ML estimates for possibly hypothetical materials (not first-principles results).

We ran ML-r²SCAN+rVV10 on monolayer GeS on IrO2(110) and found that its rigid work of separation is 2.77 J m-2. When 1L PtSe$_{2}$ supported on Au(100) is calculated with ML-r²SCAN+rVV10, the rigid work of separation is 0.90 J m-2. When 1L WSSe (S side down) supported on Cu(100) is calculated with ML-r²SCAN+rVV10, the rigid work of separation is 0.96 J m-2. We ran ML-r²SCAN+rVV10 on monolayer PdSe2 on CuZn(110) and found that its rigid work of separation is 1.86 J m-2.